Surrogate-model predictions for materials that may not exist (not calculations)

ML-r2SCAN gives a (10-14)-oriented surface of rhombohedral BaLa2PdRh intermetallic (space group R3m) a work function of 2.5 eV.
ML-r2SCAN+rVV10 gives hexagonal NaSm3SiS7 (space group P6_3) an effective mass (holes) of 1.6 m0.
ML-r2SCAN predicts that Hf/Co site exchange in hexagonal hafnium cobalt phosphide (Hf2Co12P7) (space group P-6) (charge: 0) has a close anti-site pair energy of 2.4 eV.
ML-r2SCAN predicts that orthorhombic Y3Ga4Zn4 intermetallic (space group Immm) has an estimated VBM–CBM gap of 0.0 eV.